an ML model of a dielectric-dependent hybrid+SOC predicts that BiGaO3/PbHfO3 on Sr0.5Pb0.5Hf0.5Sn0.5O3(001) (remark: this method failed a lab check) has a hole barrier from the first layer into the second of -0.02 eV.
an ML model of a dielectric-dependent hybrid+SOC gives a BiAl₀.₇₅Sc₀.₂₅O₃/NaSbO₃ heterostructure (substrate: AgSbO₃(001)) (remark: this method failed a lab check) a hole barrier from the first layer into the second of 1.54 eV.
an ML model of a dielectric-dependent hybrid+SOC predicts that a β-(Al₀.₃₇₅Ga₀.₆₂₅)₂O₃/β-(Al₀.₆₂₅Ga₀.₃₇₅)₂O₃ heterostructure (substrate: β-AlIn₀.₂₅Ga₀.₇₅O₃(001)) (remark: this method failed a lab check) has a hole barrier from the first layer into the second of 0.14 eV.
an ML model of a dielectric-dependent hybrid+SOC predicts that SrSn0.5Ti0.5O3/KTa0.5Nb0.5O3 on NdGaO3(001) (remark: this method failed a lab check) has a hole barrier from the first layer into the second of -0.19 eV.
an ML model of a dielectric-dependent hybrid+SOC gives a β-AlIn₀.₂₅Ga₀.₇₅O₃/β-Al₀.₂₅In₀.₂₅Ga₁.₅O₃ heterostructure (substrate: β-AlIn₀.₅Ga₀.₅O₃(001)) (remark: this method failed a lab check) a hole barrier from the first layer into the second of -0.14 eV.
an ML model of a dielectric-dependent hybrid+SOC gives a LaScO₃/La₀.₅Y₀.₅ScO₃ heterostructure (substrate: KNb₀.₇₅Sb₀.₂₅O₃(001)) (remark: this method failed a lab check) a hole barrier from the first layer into the second of -0.01 eV.
an ML model of a dielectric-dependent hybrid+SOC gives a β-(Al₀.₆₂₅Ga₀.₃₇₅)₂O₃/β-Al₀.₂₅In₀.₂₅Ga₁.₅O₃ heterostructure (substrate: β-AlGaO₃(2̄01)) (remark: this method failed a lab check) a hole barrier from the first layer into the second of -0.48 eV.
an ML model of a dielectric-dependent hybrid+SOC gives a PbHf₀.₂₅Ge₀.₇₅O₃/SrHfO₃ heterostructure (substrate: PrScO₃(001)) (remark: this method failed a lab check) a hole barrier from the first layer into the second of 1.18 eV.
an ML model of a dielectric-dependent hybrid+SOC gives a PbZr₀.₂₅Sn₀.₇₅O₃/SrZr₀.₂₅Sn₀.₇₅O₃ heterostructure (substrate: KTaO₃(001)) (remark: this method failed a lab check) a hole barrier from the first layer into the second of 1.19 eV.
an ML model of a dielectric-dependent hybrid+SOC predicts that a β-(In₀.₂₅Ga₀.₇₅)₂O₃/β-(Al₀.₂₅Ga₀.₇₅)₂O₃ heterostructure (substrate: β-Ga₂O₃(010)) (remark: this method failed a lab check) has a hole barrier from the first layer into the second of -0.02 eV.
an ML model of a dielectric-dependent hybrid+SOC gives a BiAlO₃/KTaO₃ heterostructure (substrate: BaTiO₃(001)) (remark: this method failed a lab check) a hole barrier from the first layer into the second of 0.64 eV.
an ML model of a dielectric-dependent hybrid+SOC predicts that a NaTaO₃/Ba₀.₅Pb₀.₅TiO₃ heterostructure (substrate: SrHfO₃(001)) (remark: this method failed a lab check) has a hole barrier from the first layer into the second of -0.69 eV.
an ML model of a dielectric-dependent hybrid+SOC gives a β-(Al₀.₃₇₅Ga₀.₆₂₅)₂O₃/β-Al₀.₂₅In₀.₂₅Ga₁.₅O₃ heterostructure (substrate: β-AlGaO₃(2̄01)) (remark: this method failed a lab check) a hole barrier from the first layer into the second of -0.31 eV.
an ML model of a dielectric-dependent hybrid+SOC gives a K₀.₅Na₀.₅TaO₃/SrZrO₃ heterostructure (substrate: SrTiO₃(001)) (remark: this method failed a lab check) a hole barrier from the first layer into the second of 0.15 eV.
an ML model of a dielectric-dependent hybrid+SOC predicts that K0.5Na0.5TaO3/SrZr0.5Ge0.5O3 on YInO3(001) (remark: this method failed a lab check) has a hole barrier from the first layer into the second of 0.23 eV.
an ML model of a dielectric-dependent hybrid+SOC gives an Y₀.₅Bi₀.₅InO₃/KTaO₃ heterostructure (substrate: Sr₀.₅Ca₀.₅Zr₀.₇₅Ti₀.₂₅O₃(001)) (remark: this method failed a lab check) a hole barrier from the first layer into the second of 0.83 eV.
an ML model of a dielectric-dependent hybrid+SOC gives a PbZrO₃/LaScO₃ heterostructure (substrate: Ba₀.₅Pb₀.₅Hf₀.₅Ti₀.₅O₃(001)) (remark: this method failed a lab check) a hole barrier from the first layer into the second of 0.82 eV.
an ML model of a dielectric-dependent hybrid+SOC predicts that a β-(Al₀.₃₇₅Ga₀.₆₂₅)₂O₃/β-(In₀.₁₂₅Ga₀.₈₇₅)₂O₃ heterostructure (substrate: β-Al₀.₅Ga₁.₅O₃(010)) (remark: this method failed a lab check) has a hole barrier from the first layer into the second of 0.03 eV.
an ML model of a dielectric-dependent hybrid+SOC gives a K₀.₅Ag₀.₅TaO₃/NaNbO₃ heterostructure (substrate: KNbO₃(001)) (remark: this method failed a lab check) a hole barrier from the first layer into the second of 0.06 eV.
an ML model of a dielectric-dependent hybrid+SOC predicts that a β-Al₀.₅In₀.₂₅Ga₁.₂₅O₃/β-AlIn₀.₅Ga₀.₅O₃ heterostructure (substrate: β-Al₀.₂₅In₀.₂₅Ga₁.₅O₃(010)) (remark: this method failed a lab check) has a hole barrier from the first layer into the second of 0.16 eV.
an ML model of a dielectric-dependent hybrid+SOC gives a Ba₀.₅Sr₀.₅HfO₃/NaNbO₃ heterostructure (substrate: PrScO₃(001)) (remark: this method failed a lab check) a hole barrier from the first layer into the second of -0.55 eV.
an ML model of a dielectric-dependent hybrid+SOC predicts that a β-Al₁.₂₅In₀.₅Ga₀.₂₅O₃/β-Al₁.₅In₀.₂₅Ga₀.₂₅O₃ heterostructure (substrate: β-Al₁.₂₅In₀.₅Ga₀.₂₅O₃(010)) (remark: this method failed a lab check) has a hole barrier from the first layer into the second of 0.04 eV.
an ML model of a dielectric-dependent hybrid+SOC gives a β-(Al₀.₆₂₅Ga₀.₃₇₅)₂O₃/β-Al₀.₅In₀.₅GaO₃ heterostructure (substrate: β-Ga₂O₃(2̄01)) (remark: this method failed a lab check) a hole barrier from the first layer into the second of -0.67 eV.
an ML model of a dielectric-dependent hybrid+SOC gives a SrHf₀.₂₅Sn₀.₇₅O₃/PbHfO₃ heterostructure (substrate: NdScO₃(001)) (remark: this method failed a lab check) a hole barrier from the first layer into the second of -1.43 eV.
an ML model of a dielectric-dependent hybrid+SOC gives Sr0.5Pb0.5Ti0.25Ge0.75O3/PbTiO3 on SrSnO3(001) (remark: this method failed a lab check) a hole barrier from the first layer into the second of -0.34 eV.
an ML model of a dielectric-dependent hybrid+SOC gives a KTaO₃/Ba₀.₅Sr₀.₅HfO₃ heterostructure (substrate: NdScO₃(001)) (remark: this method failed a lab check) a hole barrier from the first layer into the second of 0.25 eV.
an ML model of a dielectric-dependent hybrid+SOC predicts that β-In0.25Ga1.75O3/β-AlGaO3 on β-Al0.25In0.25Ga1.5O3(010) (remark: this method failed a lab check) has a hole barrier from the first layer into the second of -0.04 eV.
an ML model of a dielectric-dependent hybrid+SOC predicts that a BaHf₀.₅Ti₀.₅O₃/BaHf₀.₅Sn₀.₅O₃ heterostructure (substrate: LaScO₃(001)) (remark: this method failed a lab check) has a hole barrier from the first layer into the second of 0.48 eV.
an ML model of a dielectric-dependent hybrid+SOC predicts that AgTaO3/CaZrO3 on NaTa0.25Sb0.75O3(001) (remark: this method failed a lab check) has a hole barrier from the first layer into the second of 1.06 eV.
an ML model of a dielectric-dependent hybrid+SOC predicts that a β-Al₀.₇₅In₀.₂₅GaO₃/β-(Al₀.₆₂₅Ga₀.₃₇₅)₂O₃ heterostructure (substrate: β-Al₀.₂₅Ga₁.₇₅O₃(010)) (remark: this method failed a lab check) has a hole barrier from the first layer into the second of 0.09 eV.
an ML model of a dielectric-dependent hybrid+SOC predicts that a Sr₀.₅Pb₀.₅Zr₀.₅Sn₀.₅O₃/SrZrO₃ heterostructure (substrate: SrZrO₃(001)) (remark: this method failed a lab check) has a hole barrier from the first layer into the second of 1.05 eV.
an ML model of a dielectric-dependent hybrid+SOC predicts that β-Al0.5Ga1.5O3/β-In0.5Ga1.5O3 on β-Al1.25In0.25Ga0.5O3(−201) (remark: this method failed a lab check) has a hole barrier from the first layer into the second of -0.39 eV.